1. monoclinic C13H14BrNO in P2_1: ML-r2SCAN+rVV10 and HSE06 electronic dielectric constant 2.9
2. cubic Ca2HN in Fd-3m: ML-HSE06 electronic dielectric constant 4.6